{"compound": "LaNi4Sn", "space_group": "Cmmm", "method": "ML-r²SCAN", "cohesive energy Ec including the spin-orbit interaction [eV per atom]": 4.56}
{"compound": "Y5AsTe5", "space_group": "C2/m", "method": "ML-r2SCAN+rVV10", "cohesive energy Ec including the spin-orbit interaction [eV per atom]": 4.96}
{"compound": "NbPa2Te4S2", "space_group": "R3m", "method": "ML-r2SCAN+rVV10", "cohesive energy Ec including the spin-orbit interaction [eV per atom]": 4.99}
{"compound": "Pd3Ni4Sb", "space_group": "I4/mmm", "method": "ML-r²SCAN", "cohesive energy Ec including the spin-orbit interaction [eV per atom]": 4.22}
{"compound": "WRuPt6", "space_group": "C2/m", "method": "ML-r²SCAN", "cohesive energy Ec including the spin-orbit interaction [eV per atom]": 5.74}
{"compound": "SrMg9Ga2", "space_group": "I41/amd", "method": "ML-r²SCAN", "cohesive energy Ec including the spin-orbit interaction [eV per atom]": 2.05}
{"compound": "Ba2AlAs", "space_group": "P4/mmm", "method": "ML-r2SCAN+rVV10", "cohesive energy Ec including the spin-orbit interaction [eV per atom]": 3.60}
{"compound": "Mg2TeAl5", "space_group": "I4/mmm", "method": "ML-r²SCAN", "cohesive energy Ec including the spin-orbit interaction [eV per atom]": 2.93}
{"compound": "AgPtAsO6", "space_group": "P-31c", "method": "ML-r²SCAN", "cohesive energy Ec including the spin-orbit interaction [eV per atom]": 3.74}
{"compound": "RaLaAl3PdF17", "space_group": "P-1", "method": "ML-r²SCAN", "cohesive energy Ec including the spin-orbit interaction [eV per atom]": 5.15}
{"compound": "C7H18N2O6", "space_group": "P21", "method": "ML-r²SCAN", "cohesive energy Ec including the spin-orbit interaction [eV per atom]": 4.23}
{"compound": "La3PAsN", "space_group": "P21/m", "method": "ML-r2SCAN+rVV10", "cohesive energy Ec including the spin-orbit interaction [eV per atom]": 5.59}
{"compound": "KSr5Ca9MoIr4O32", "space_group": "P1", "method": "ML-r²SCAN", "cohesive energy Ec including the spin-orbit interaction [eV per atom]": 5.16}
{"compound": "Mn2NbAl", "space_group": "P4/mmm", "method": "ML-r²SCAN", "cohesive energy Ec including the spin-orbit interaction [eV per atom]": 4.31}
{"compound": "LaY2Co6", "space_group": "P6/mmm", "method": "ML-r²SCAN", "cohesive energy Ec including the spin-orbit interaction [eV per atom]": 4.56}
{"compound": "CsNa2Zr2TlCl12", "space_group": "P-31c", "method": "ML-r2SCAN+rVV10", "cohesive energy Ec including the spin-orbit interaction [eV per atom]": 3.85}
{"compound": "Sc4O4(OH)2S", "space_group": "R-3m", "method": "ML-r²SCAN", "cohesive energy Ec including the spin-orbit interaction [eV per atom]": 6.08}
{"compound": "Pd4PtIn3", "space_group": "P4/mmm", "method": "ML-r²SCAN", "cohesive energy Ec including the spin-orbit interaction [eV per atom]": 4.10}
{"compound": "FeNiGe8", "space_group": "Imm2", "method": "ML-r²SCAN", "cohesive energy Ec including the spin-orbit interaction [eV per atom]": 3.82}
{"compound": "SrLaTe2", "space_group": "P-3m1", "method": "ML-r2SCAN+rVV10", "cohesive energy Ec including the spin-orbit interaction [eV per atom]": 4.52}
{"compound": "Ba2Pd4Ge3As", "space_group": "P-4m2", "method": "ML-r²SCAN", "cohesive energy Ec including the spin-orbit interaction [eV per atom]": 4.16}
{"compound": "KTiTaS5", "space_group": "P-1", "method": "ML-r²SCAN", "cohesive energy Ec including the spin-orbit interaction [eV per atom]": 4.86}
{"compound": "Rb3FeH7", "space_group": "P42/mnm", "method": "ML-r²SCAN", "cohesive energy Ec including the spin-orbit interaction [eV per atom]": 2.34}
{"compound": "Sr3Sn2GeRh2Au3", "space_group": "P4mm", "method": "ML-r²SCAN", "cohesive energy Ec including the spin-orbit interaction [eV per atom]": 4.00}